Rough figures, taken from calculations and perturbed at random

approximate HSE06 run on ferroelectric orthorhombic HfO2, La_Hf substitutional defect next to La on the Hf sublattice finished: distance of the 0/-2 level below the conduction band = 5.46 eV